C24H38Cl8O8 (space group P-1)
functional: ML-r2SCAN+rVV10
effective mass (holes): 14 m_0

Ag2NiCr2S6 (space group C2/m)
functional: ML-r2SCAN
effective mass (holes): 1.7 m_0

Si2H10Ga2Ge4N2O12 (space group P-1)
functional: ML-r2SCAN+rVV10
effective mass (holes): 5 m_0

Ba3TaIn4Co16O28 (space group P-1)
functional: ML-r2SCAN+U
effective mass (holes): 8 m_0

Ba2NbN3 (space group Cmce)
functional: ML-HSE06 with spin-orbit coupling where it matters, averaged at 300 K, over all directions
HSE06 mean hole effective mass mh*: 1.9 m_0

C18H17BrO2Se (space group P-1)
functional: ML-r2SCAN+rVV10
effective mass (holes): 8 m_0

Zn16S15 (space group I-43m)
functional: ML-r2SCAN+rVV10
effective mass (holes): 1.0 m_0

K3Li4Al3Cr2F18 (space group C2/m)
functional: ML-r2SCAN
effective mass (holes): 30 m_0

Be3Al6Si2O16 (space group Imma)
functional: ML-r2SCAN
effective mass (holes): 3.0 m_0

Sr2CdO2BrCl (space group P4/mmm)
functional: ML-r2SCAN+rVV10
effective mass (holes): 0.9 m_0

NH4V(HPO3)2 (space group Cmc2_1)
functional: ML-r2SCAN+U
effective mass (holes): 8 m_0

Bi6BaO7(PO4)2 (space group C2)
functional: ML-r2SCAN
effective mass (holes): 6 m_0